Estimates, from a fitted model

For each compound: ML-estimated formation enthalpy [eV/atom]; ML-estimated Young's modulus [gigapascals]; ML-estimated incompressibility [GPa]; ML-estimated Debye temperature θ_D [K]
Zn2.78Al0.099Mn0.011O4 -1.53, 109, 139, 420
Fe4CO4 -1.31, 146, 144, 450
Rb2P2S6 -0.83, 16.6, 12.2, 170
FeRb2TeCl9 -1.33, 17.5, 15.6, 160
Pr4Al2O9 -3.66, 151, 123, 430
Fe3O -0.54, 127, 146, 330
SnPtCu2O4 -1.00, 103, 137, 320
Cu5Pt -0.09, 152, 167, 320
La0.91Y0.09TaO2N -2.79, 250, 174, 410
HgCd5P6O21 -2.12, 99, 102, 380
Ir0.2Co0.8As2.92 -0.31, 219, 136, 400
HgN2 0.28, 33.6, 25.9, 150
AlK3H24N10 -0.35, 28.5, 18.0, 380
LiMnO1.2Se0.8 -1.68, 76, 61, 330
cubic Ag3S4 (No. 227) -0.07, 30.9, 40.0, 180
cubic Nb0.8Ta0.2O (No. 221) -2.28, 328, 233, 480
Tl3VRe3AsO17 -1.62, 41.7, 35.3, 210
RbF2 -1.98, 20.4, 22.1, 180
GaCd2 -0.01, 47.1, 55, 180
Gd7O12 -3.70, 155, 135, 370
H2CoSe2 -0.21, 31.7, 23.5, 210
TlOF -1.34, 90, 125, 250
CoH2 0.03, 173, 145, 610
La2Ba3Sb4S12 -1.44, 51, 35.6, 230
TlH2SCl -0.48, 14.7, 13.4, 130
In1.32Ti1.68O4 -2.60, 135, 105, 410
Cu6Ga4Se9 -0.52, 73, 65, 260
Rh5C4 0.09, 211, 236, 410
cubic MnZr (No. 221) -0.21, 128, 111, 330
MgSb2S4 (I-4m2) -0.67, 36.6, 29.1, 220
ZnCs3H5 -0.32, 21.0, 10.8, 170
Ir7Te2 0.13, 175, 172, 230